Estimated by a model fitted to DFT

Calculations on C2/m TiO(20-1) on Im-3m W(100) with ML-predicted r2SCAN+rVV10 yield a work of separation (WoS) of 3.24 J/m2. With ML-predicted r2SCAN+rVV10, we obtain for LuMg (111) (Pm3̄m) on a CaMg₂Sb₂ (0001) (P3̄m1) substrate (remark: this method failed a lab check: work of separation) a work of separation (WoS) of 1.64 J/m2.